ML-r2SCAN meta-GGA predicts that orthorhombic Al5Sn (No. 65) has a σ_abs/V for a small spherical nanoparticle in water at λ = 400–700 nm of 2.84 μm²/μm³.